Crystal; Space group; Method; Remark; Result
MnNa2O6Sb2; Pnnm; ML-HSE06; -; estimated electronic band gap 2.68 eV
interface of β-Al0.25Ga1.75O3 with β-Al0.5In0.5GaO3 on β-In0.25Ga1.75O3(001); -; an ML model of a dielectric-dependent hybrid + SOC; this method failed a lab check; conduction band offset E_c(β-Al0.5In0.5GaO3) − E_c(β-Al0.25Ga1.75O3) -0.12 eV